# Neural-network predictions for materials that may not exist

* film of tetragonal YSi$_{2}$(001) on tetragonal AlInAs$_{2}$(001) [zincblende (100)]: ML-r²SCAN+rVV10 with HSE06 band edges (remark: this method failed a lab check) φ$_{Bn}$ 0.8 eV
* film of orthorhombic Ni$_{3}$B(010) on tetragonal ZnGa$_{2}$S$_{4}$(100): ML-r²SCAN+rVV10 with HSE06 band edges (remark: this method failed a lab check) φ$_{Bn}$ 1.8 eV
* film of cubic SrHg(100) on cubic HfO$_{2}$(110): ML-r²SCAN+rVV10 with HSE06 band edges (remark: this method failed a lab check) φ$_{Bn}$ 1.0 eV
* R-3m Bi3Se4(0001) on Pmn21 Cu2MgSiSe4(110): ML-r²SCAN+rVV10 with HSE06 band edges (remark: this method failed a lab check) φ$_{Bn}$ 1.4 eV
* film of cubic Ir(111) on cotunnite-type BaH$_{2}$(100): ML-r²SCAN+rVV10 with HSE06 band edges (remark: this method failed a lab check) φ$_{Bn}$ 1.5 eV
* P63/mmc Os(10-11) on Ia-3 Sc2O3(110): ML-r²SCAN+rVV10 with HSE06 band edges (remark: this method failed a lab check) φ$_{Bn}$ 2.2 eV
* Im-3m Nb(111) on Fd-3m La2Zr2O7(110): ML-r²SCAN+rVV10 with HSE06 band edges (remark: this method failed a lab check) φ$_{Bn}$ 1.4 eV
* Pm-3m CoGa(111) on Fm-3m Rb2PtCl6(100): ML-r²SCAN+rVV10 with HSE06 band edges (remark: this method failed a lab check) φ$_{Bn}$ 0.7 eV
* film of body-centered cubic Li(110) on rhombohedral NaTmS$_{2}$(10-14): ML-r²SCAN+rVV10 with HSE06 band edges (remark: this method failed a lab check; 4f levels left out) φ$_{Bn}$ 0.2 eV
* rhombohedral SrSn2As2 (0001)/rhombohedral BaSnF6 (11-20) Schottky contact: ML-r²SCAN+rVV10 with HSE06 band edges (remark: this method failed a lab check) φ$_{Bn}$ 0.6 eV
* film of Cu3Au-type VIr$_{3}$(100) on hexagonal AlN(10-10), lattice match 2: ML-r²SCAN+rVV10 with HSE06 band edges (remark: this method failed a lab check) φ$_{Bn}$ 3.0 eV
* film of cubic CoSi$_{2}$(111) on cubic ZrO$_{2}$(111): ML-r²SCAN+rVV10 with HSE06 band edges (remark: this method failed a lab check) φ$_{Bn}$ 1.1 eV
* film of hexagonal V$_{2}$AlC(0001) on trigonal CaMg$_{2}$Sb$_{2}$(0001): ML-r²SCAN+rVV10 with HSE06 band edges (remark: this method failed a lab check) φ$_{Bn}$ 0.1 eV
* Fm-3m Ag(100) on Pnma Sb2Se3(100): ML-r²SCAN+rVV10 with HSE06 band edges (remark: this method failed a lab check) φ$_{Bn}$ 0.2 eV
* film of face-centered cubic Al(100) on monoclinic Sc$_{2}$Si$_{2}$O$_{7}$(110): ML-r²SCAN+rVV10 with HSE06 band edges (remark: this method failed a lab check) φ$_{Bn}$ 1.2 eV
* film of L12 Ni$_{3}$Si(100) on cubic C(111): ML-r²SCAN+rVV10 with HSE06 band edges (remark: this method failed a lab check) φ$_{Bn}$ 4.3 eV
* film of tetragonal NbP(001) on cubic SiC$_{2}$N$_{4}$(100): ML-r²SCAN+rVV10 with HSE06 band edges (remark: this method failed a lab check) φ$_{Bn}$ 2.9 eV
* film of tetragonal FePt(100) on rhombohedral Sb$_{2}$Te$_{3}$(0001): ML-r²SCAN+rVV10 with HSE06 band edges (remark: this method failed a lab check) φ$_{Bn}$ -0.2 eV
* film of tetragonal Sn(100) on SiC(110) (F-43m): ML-r²SCAN+rVV10 with HSE06 band edges (remark: this method failed a lab check) φ$_{Bn}$ 0.6 eV
* film of hexagonal Hf$_{5}$Ge$_{3}$(10-10) on orthorhombic Sr$_{2}$PdO$_{3}$(001): ML-r²SCAN+rVV10 with HSE06 band edges (remark: this method failed a lab check) φ$_{Bn}$ 0.4 eV
* film of cubic NiAl(111) on cubic Bi$_{4}$Si$_{3}$O$_{12}$(110): ML-r²SCAN+rVV10 with HSE06 band edges (remark: this method failed a lab check) φ$_{Bn}$ 1.9 eV
* film of orthorhombic Cu$_{2}$GeTe$_{3}$(010) on cubic C(100): ML-r²SCAN+rVV10 with HSE06 band edges (remark: this method failed a lab check) φ$_{Bn}$ 4.2 eV
* film of tetragonal CuAl$_{2}$(110) on rhombohedral Bi$_{2}$Se$_{3}$(0001): ML-r²SCAN+rVV10 with HSE06 band edges (remark: this method failed a lab check) φ$_{Bn}$ -0.9 eV
* film of face-centered cubic Al(111) on rhombohedral RbIO$_{3}$(11-20): ML-r²SCAN+rVV10 with HSE06 band edges (remark: this method failed a lab check) φ$_{Bn}$ 1.1 eV